compound  space group  functional  result
Pd7Al2O10  C2/m  ML-r2SCAN meta-GGA  cohesive energy 4.6 eV/atom
PaMg4Ga2  P42/mnm  ML-r2SCAN meta-GGA  resistivity times mean free path 23 ×10⁻¹⁶ Ω m²
C8H14Cl4O5Sn2  P-1  ML-HSE06 hybrid DFT  estimated least direct gap 5.6 eV
Cu2HfIn  Fm-3m  ML-r2SCAN meta-GGA  interband ε2 (1 eV) 8
AuPSe4  P-1  ML-r²SCAN+rVV10 shifted to the HSE06 gap  efficiency of an ideal solar cell 0.5 μm thick by direct absorption 22 %
C17H23Cl2N3O2Zn  P1  ML-r²SCAN+rVV10  volume 9.5 Å³/atom
Y3GeSe2  Immm  ML-r2SCAN meta-GGA  Poisson ratio 0.23
Cu3AsO4  I-42m  ML-r2SCAN meta-GGA  spin polarisation of current -33 %